Learned estimates of DFT results for real and hypothetical materials:

Compound  Symmetry  Theory  Remark  Result
InGaAs (In content 68.75%)/GaAs grown on GaAs(001)  -  ML-HSE06 + spin-orbit coupling  this method failed a lab check  barrier height for electrons going from In0.6875Ga0.3125As to GaAs 0.51 eV
tetragonal TaNdO4  P4/m  ML-r2SCAN0  without LO-TO splitting  ω_max(Γ) 872 cm-1